Read every value below as a machine-learned estimate of what the stated method would give, not as a calculation or measurement. Some random noise has been added.

ML-predicted r2SCAN predicts the work of separation (relaxed separated slabs minus the joined interface, per unit area, with the impurity on its preferred side) for the Cu(111)/Pd2Si(10-11) (Fe2P structure) stack with a sheet density of 9.4e14 Zr atoms per cm² between the layers (remark: not checked against measurements) to be about 3.3 J/m².
What does ML-predicted HSE06 give for the association energy (energy released on pairing, with all species neutral) of interstitial W next to a single Ru atom replacing Ga in GaAs (F-43m)? about 1.3 eV.
With ML-predicted r2SCAN, the minimum segregation energy (interface minus semiconductor interior, at the most favourable site) for NbC on Si(001) with the Fe interstitial at the interface (remark: an idealized interface) is about -2.8 eV.
We report the ML-predicted r2SCAN best-site segregation energy for Be at a site normally held by Ge sitting between the Ca5Si3 film and the Ge(111) surface (remark: an idealized interface) as 0.1 eV.
In ML-predicted HSE06, the binding energy (neutral pair relative to its separate neutral parts, positive if bound) associated with Sb occupying one O site paired with the Zr interstitial at nearest-neighbour distance in Al2O3 (C2/m) is about 3.6 eV.
